These calculated values have been blurred a little, so none is exact

When gold on a lattice site neighboring germanium on a lattice site in c-elemental silicon is calculated with approximate HSE06, the binding energy (positive if they attract) (Au_Si(-1) + Ge_Si(0) → Au_Si–Ge_Si(-1)) is -0.04 eV.
When diffusion of interstitial fluorine in rutile titanium(IV) oxide in #136 (1- charge state) is calculated with approximate HSE06 (remark: In r2SCAN a form with the displaced host atom further from the guest, or the host further rearranged, lies up to 0.2 eV below the lowest compact form), the migration barrier (along [0 0 1]) is 0.21 eV.
We ran approximate HSE06 on C on O's site next to P on Si's site in alpha-quartz SiO2 in P3221 and found that its binding energy (positive if they attract) (C_O(-1) + P_Si(+1) → C_O–P_Si(0)) is 2.66 eV.
When diffusion of interstitial lithium in cuprite red copper oxide in #224 (1+ charge state) is calculated with approximate HSE06, the migration barrier (in all three dimensions) is 0.05 eV.
When Sr on Hf's site next to Ta on Hf's site in HfZrO4 in Pc (an ordered alloy) is calculated with approximate HSE06, the binding energy (positive if they attract) (Sr_Hf(-2) + Ta_Hf(-1) → Sr_Hf–Ta_Hf(-3)) is -0.33 eV.
When a zinc substitutional on aluminum neighboring a hydrogen interstitial defect in wurtzite aluminium nitride is calculated with approximate HSE06, the binding energy (positive if they attract) (Fermi level at mid-gap) is 0.93 eV.
We ran approximate HSE06 on S on C's site next to vanadium (V, which isn't a vacancy) on Si's site in 4H-SiC in P63mc and found that its transition level above valence band (+3/+2) is 0.34 eV.
When a chlorine substitutional on tellurium neighboring a hydrogen interstitial defect in cubic zinc telluride is calculated with approximate HSE06, the transition level above valence band (+2/0) is 0.56 eV.
We ran approximate HSE06 on a hafnium substitutional on zirconium neighboring an oxygen monovacancy in monoclinic zirconium(IV) oxide and found that its transition level above valence band (0/-1) is 4.79 eV.
When a carbon substitutional on oxygen neighboring a strontium substitutional on hafnium in hafnium(IV) oxide in #29 is calculated with approximate HSE06, the binding energy (positive if they attract) (C_O(+3) + Sr_Hf(-2) → C_O–Sr_Hf(+1)) is 2.02 eV.
We ran approximate HSE06 on a gallium substitutional on tin neighboring a potassium substitutional on tin in alpha-tin(II) oxide in #129 and found that its binding energy (positive if they attract) (Fermi level at the conduction band's bottom) is -0.18 eV.
When C on Si's site next to P on Si's site in β-Si3N4 in P63/m is calculated with approximate HSE06, the transition level above valence band (+1/0) is 3.01 eV.
When a magnesium substitutional on titanium neighboring a sodium substitutional on strontium in tetragonal strontium titanium trioxide is calculated with approximate HSE06 (remark: sensitive to the host's soft mode; the perfect host can distort, which the reference lacks), the binding energy (positive if they attract) (Mg_Ti(-2) + Na_Sr(-1) → Mg_Ti–Na_Sr(-3)) is 0.12 eV.
When a tin substitutional on indium neighboring a phosphorus monovacancy in cubic indium monophosphide in #216 is calculated with approximate HSE06, the binding energy (positive if they attract) (between neutral defects) is 1.56 eV.
When a calcium substitutional on aluminum neighboring an yttrium substitutional on aluminum in corundum (aluminum(III) oxide) is calculated with approximate HSE06, the transition level below conduction band (0/-1) is 7.07 eV.
We ran approximate HSE06 on a fluorine substitutional on oxygen neighboring a sulfur substitutional on oxygen in β-gallium sesquioxide (remark: the host may rearrange around F_O–S_O(+5); F_O–S_O(+5) may not be converged; S_O(+4) may not be converged; the host may rearrange around S_O(+4)) and found that its binding energy (positive if they attract) (F_O(+1) + S_O(+4) → F_O–S_O(+5)) is -0.83 eV.
When Mo migration by the interstitial mechanism in In2O3 in Ia-3 (bixbyite, charge +6) is calculated with approximate r²SCAN (remark: r2SCAN's barrier changed by -0.56 eV from the smaller supercell to the larger, so it may not be converged in the cell's size; In r2SCAN another form that isn't compact lies up to 0.7 eV below the one that the barrier counts from; The lowest form's or the saddle's largest moves, in the smaller cell and then in HSE06, add up to over 0.8 Å, so HSE06's value is less sure), the migration barrier (in all three dimensions) is 2.38 eV.
When diffusion of interstitial iron in zinc-blende gallium monoarsenide in #216 (1+ charge state, unpaired electrons: 3) is calculated with approximate HSE06 (remark: The search reached its limit of time before it had tried every likely hop, so a lower path is likelier than usual), the migration barrier (in all three dimensions) is 0.96 eV.
When a gallium substitutional on magnesium neighboring a gallium substitutional on magnesium in rock-salt magnesium monoxide is calculated with approximate HSE06, the transition level above valence band (0/-2) is 6.37 eV.
When a fluorine substitutional on oxygen neighboring a zinc substitutional on tin in cassiterite (tin(IV) oxide) is calculated with approximate HSE06, the transition level above valence band (+1/0) is 0.5 eV.
We ran approximate HSE06 on a sulfur monovacancy neighboring a sulfur monovacancy in 2H-tungsten(IV) sulfide in #194 and found that its binding energy (positive if they attract) (Fermi level at the valence band's top) is 0.09 eV.
When a silicon substitutional on germanium neighboring a germanium monovacancy in rutile germanium(IV) oxide is calculated with approximate HSE06 (remark: Si_Ge–v_Ge(+2) can rearrange into a lower defect; the host may rearrange around Si_Ge–v_Ge(0); Si_Ge–v_Ge can rearrange into a lower defect), the transition level above valence band (+2/0) is -0.02 eV.
We ran approximate HSE06 on a nitrogen substitutional on oxygen neighboring a silicon substitutional on lanthanum in hexagonal lanthanum sesquioxide in #164 and found that its transition level above valence band (+3/+2) is 1.62 eV.
When silicon on a lattice site neighboring a fluorine interstitial defect in diamond-cubic germanium in #227 is calculated with approximate HSE06, the binding energy (positive if they attract) (Fermi level at mid-gap) is 0.25 eV.